TaVAl (space group P3m1, no. 156); ML-r²SCAN; shear modulus: 83 GPa
Fe₅Si (space group Cmmm, no. 65), (131) surface; ML-r²SCAN; work function: 4.8 eV
MgZn3Cd2As4P2 (space group P21); ML-r2SCAN+rVV10; mean electron effective mass: 0.21 m_e
O₈Ga (space group R3̄, no. 148), (224̄3) surface; ML-r²SCAN; surface energy: 0.2 J/m2
cubic GaSb(110)/tetragonal CuGaSe₂(110) heterointerface; ML-r2SCAN+rVV10 with HSE06 band edges; valence offset (film less substrate): 0.7 eV
Cd₂HgGeS₂O₃ (space group C2/m, no. 12); ML-r2SCAN+rVV10; bulk modulus: 58 GPa
amorphous B53Al47 oxynitride with 11% N; ML-r2SCAN+rVV10 (remark: a learned potential made the glass); density: 2.5 g/cm³
3C-SiC channel with a Ga₀.₆Al₀.₄O₁.₅ dielectric; ML-r2SCAN with hybrid band edges (remark: a learned potential made the glass; this method failed a lab check); electron barrier: 0.6 eV